Machine-learning estimates, not calculations

[ML-r2SCAN+rVV10] InAs(110) with a Ti2C(111) overlayer (remark: this method failed a lab check: work of separation): W_sep = 2.81 J/m²
[ML-r2SCAN+rVV10] Fd-3m Lu2Sn2O7(110) on Pnma ScAlO3(001): W_sep = 1.44 J/m²
[ML-r2SCAN+rVV10] LaMg(110) with a MoSi2(110) overlayer: W_sep = 2.62 J/m²
[ML-r2SCAN+rVV10] Cmcm TaB(111) on I4/mcm Mo2B(001): W_sep = 5.68 J/m²
[ML-r2SCAN+rVV10] InP(111)B with a Mg(0001) overlayer (remark: this method failed a lab check: work of separation): W_sep = 1.34 J/m²
[ML-r2SCAN+rVV10] MgAl2O4(100) with a NbO(100) overlayer (remark: this method failed a lab check: work of separation): W_sep = 2.35 J/m²
[ML-r2SCAN+rVV10] Cmcm SrSn(001) on I41/amd TbVO4(100) (remark: this method failed a lab check: work of separation): W_sep = 0.86 J/m²
[ML-r2SCAN+rVV10] P-6m2 MoP(10-10) on F-43m TbNiSb(110) (remark: this method failed a lab check: work of separation): W_sep = 2.34 J/m²
[ML-r2SCAN+rVV10] OsP2(001) with a PdHg(101) overlayer (remark: this method failed a lab check: work of separation): W_sep = 2.43 J/m²
[ML-r2SCAN+rVV10] TiN(001) on NbC(001) (rock salt structure) (remark: this method has passed no lab check, and failed one on pairs that react): W_sep = 1.32 J/m²
[ML-r2SCAN+rVV10] TaNi2(110) with an YB12(100) overlayer: W_sep = 4.44 J/m²
[ML-r2SCAN+rVV10] TiH2(101) with a Pd3Te2(110) overlayer: W_sep = 1.69 J/m²
[ML-r2SCAN+rVV10] K2PtCl4(100) with a Fe3Si(111) overlayer (remark: this method failed a lab check: work of separation): W_sep = 0.76 J/m²
[ML-r2SCAN+rVV10] TiAlN2(001) [rock salt (100)] with a LaNi2(110) overlayer: W_sep = 2.37 J/m²
[ML-r2SCAN+rVV10] R-3m NaRhO2(0001) on P63mc ZnO(0001)B: W_sep = 2.07 J/m²
[ML-r2SCAN+rVV10] TaO2(100) with a LiTl(110) overlayer: W_sep = 0.95 J/m²